Surrogate-model predictions

Al3Sc(111) on Y2Si2O7(111) (thortveitite structure)
functional: surrogate r2SCAN+rVV10
remark: this method failed a lab check: a work of adhesion's change between two substrates
work of separation: 0.98 J/m²

Pm3̄m SrTl(110) deposited on Fm3̄m SrSe(100)
functional: surrogate r2SCAN+rVV10
remark: this method failed a lab check: work of separation
work of separation: 0.54 J/m²

Pnnm PtGe2(101) on Fm-3m CaSe(100)
functional: surrogate r2SCAN+rVV10
remark: this method failed a lab check: work of separation
work of separation: 0.68 J/m²

I-42m V3S(101) on Pm-3m Cu3Au(111)
functional: surrogate r2SCAN+rVV10
work of separation: 2.84 J/m²

Im3̄m Fe(110) deposited on Pnnm InS(010)
functional: surrogate r2SCAN+rVV10
remark: this method failed a lab check: work of separation
work of separation: 2.88 J/m²

Pna21 BiInO3(010) on P213 ZrOS(110)
functional: surrogate r2SCAN+rVV10
work of separation: 1.76 J/m²

P6₃/mmc V₂AlC(0001) deposited on P4̄m2 Ga₂AsP(100) [zincblende (110)]
functional: surrogate r2SCAN+rVV10
remark: this method failed a lab check: work of separation
work of separation: 3.08 J/m²

P6₃/mmc Ti₂GaN(0001) deposited on Fm3̄m ScB₁₂(111)
functional: surrogate r2SCAN+rVV10
work of separation: 8.53 J/m²

R3̄m PtCoO₂(112̄0) deposited on P3₁21 BiPO₄(101̄0)
functional: surrogate r2SCAN+rVV10
remark: this method failed a lab check: work of separation
work of separation: 1.06 J/m²

I4/mmm BaO₂(110) deposited on F4̄3m TiNiSn(110)
functional: surrogate r2SCAN+rVV10
work of separation: 1.64 J/m²

P4₂/mnm TaO₂(100) deposited on Pnnm NiSb₂(010)
functional: surrogate r2SCAN+rVV10
work of separation: 0.88 J/m²

P6₃/mmc TaS₂(0001) deposited on I4/mmm WSi₂(001)
functional: surrogate r2SCAN+rVV10
work of separation: 1.31 J/m²

Im3̄m Nb(100) deposited on I4̄2d CuAlS₂(110)
functional: surrogate r2SCAN+rVV10
remark: this method failed a lab check: work of separation
work of separation: 2.51 J/m²

Fm3̄m Th(110) deposited on Fm3̄m VH₂(111)
functional: surrogate r2SCAN+rVV10
work of separation: 2.02 J/m²

Cmcm YSi(111) on F-43m YPtSb(110)
functional: surrogate r2SCAN+rVV10
remark: this method failed a lab check: work of separation
work of separation: 1.85 J/m²

C2/m Nb₂Se(001) deposited on I4/m Ta₄N₅(001)
functional: surrogate r2SCAN+rVV10
work of separation: 1.46 J/m²